Ni₂GaAl₂ (10-14) [P-3m1, no. 164]
functional: ML-r2SCAN
surface formation energy: 1.73 J m-2

gallium orthoniobate (GaNbO₄) [C2/m, no. 12], Ga_Nb + Nb_Ga antisite pair, charge: 0
functional: ML-r2SCAN
formation energy of a close antisite pair: 1.53 eV